According to ML-r2SCAN with HSE06 band edges, the point defect Ge_In in CuMg2InS4 (space group I-42m) (remark: further charges may be stable) has an E(0/-1) - E_VBM of 2.00 eV. According to ML-r2SCAN with HSE06's shift, 73.6SnO2–14.9In2O3–11.5HfO2 glass (mol%) (remark: a learned potential made the glass; this method failed a lab check) has an estimated Tauc bandgap E_g of 2.46 eV. According to ML-HSE06, In on Cd's site in Cu2CdGeS2Se2 (space group C2) (remark: further charges may be stable) has an E(+1/0) - E_VBM of 1.21 eV. According to ML-r2SCAN+U, a MgCdZnO3(100) slab (space group Pm) (from the bulk band edges) has an E_vac − E_VBM of 6.02 eV. According to ML-r2SCAN+D3, Ge11S89 glass (remark: a learned potential made the glass) has an estimated E_g excluding tail states of 2.49 eV. According to ML-r2SCAN+D3, Ge43Sb6Se51 glass (remark: a learned potential made the glass) has an estimated E_g excluding tail states of 1.46 eV. At the ML-r2SCAN with HSE06 band edges level, Ti on SiGe(001) (remark: this method failed a lab check) shows a Φ_Bn of 0.46 eV. At the ML-r2SCAN+rVV10 with HSE06 band edges level, monolayer GeS on Ti(10-11) (remark: this method failed a lab check) shows a Φ_Bn of 1.16 eV.